Calculated results with some random noise added

Substitutional fluorine on the oxygen site paired with substitutional lithium on the gallium site (FO–LiGa) in beta-Ga2O3 was studied in approximate HSE06, where its binding energy (positive if they attract) (F_O(+1) + Li_Ga(-2) → F_O–Li_Ga(-1)) equals 1.15 eV.
Within approximate HSE06, a boron vacancy paired with interstitial hydrogen (V_B–H_i) in c-BAs is found to have a binding energy (positive if they attract) (v_B(-1) + H_i(-1) → v_B–H_i(-2)) of 2.38 eV.
Within approximate HSE06, Fe on Ga's site next to interstitial F in wurtzite GaN (space group P63mc) (remark: Fe_Ga–F_i can rearrange into a lower defect; F_i can rearrange into a lower defect) is found to have a binding energy (positive if they attract) (Fe_Ga(0) + F_i(0) → Fe_Ga–F_i(0)) of 0.5 eV.
Within approximate HSE06, Sn on Hf's site next to interstitial Li in monoclinic HfO2 (space group P21/c) is found to have a binding energy (positive if they attract) (between neutral defects) of 1.04 eV.
Substitutional beryllium on the gallium site paired with substitutional beryllium on the gallium site (BeGa–BeGa) in cubic GaAs was studied in approximate HSE06, where its binding energy (positive if they attract) (between neutral defects) equals -0.48 eV.
Gallium on a lattice site paired with sulfur on a lattice site (GaSi–SSi) in diamond cubic Si (space group #227) was studied in approximate HSE06, where its binding energy (positive if they attract) (between neutral defects) equals 1.83 eV.
Substitutional magnesium on the boron site paired with a boron vacancy (MgB–VB) in zinc-blende BN was studied in approximate HSE06 (remark: Mg_B–v_B(-4) may not be converged; Mg_B–v_B can rearrange into a lower defect; v_B(-3) may not be converged), where its binding energy (positive if they attract) (Mg_B(-1) + v_B(-3) → Mg_B–v_B(-4)) equals -1.94 eV.
Gallium on the zinc site paired with an oxygen vacancy (GaZn–VO) in InGaZnO4 (space group #10) (an ordered alloy) was studied in approximate HSE06, where its binding energy (positive if they attract) (Ga_Zn(+1) + v_O(0) → Ga_Zn–v_O(+1)) equals -0.5 eV.
Substitutional carbon on the oxygen site paired with substitutional yttrium on the zirconium site (CO–YZr) in HfZrO4 (space group #7) (an ordered alloy) was studied in approximate HSE06 (remark: the host may rearrange around C_O–Y_Zr(+3); the host may rearrange around C_O(+4)), where its binding energy (positive if they attract) (C_O(+4) + Y_Zr(-1) → C_O–Y_Zr(+3)) equals 0.54 eV.
Substitutional titanium on the magnesium site paired with an oxygen vacancy (TiMg–VO) in rock-salt MgO was studied in approximate HSE06, where its binding energy (positive if they attract) (Fermi level at mid-gap) equals -0.19 eV.
Within approximate HSE06, Hf on Zr's site next to a vacancy of O in monoclinic ZrO2 (space group P21/c) is found to have a binding energy (positive if they attract) (Hf_Zr(0) + v_O(+1) → Hf_Zr–v_O(+1)) of 0.04 eV.